A fitted model's guesses for real and hypothetical materials:

We ran ML-DFT-r2SCAN on Zn2Au4Sc3 (space group C2/m, no. 12) and found that its plasmonic quality factor −ε_1/ε_2 at 633 nm is 0.3.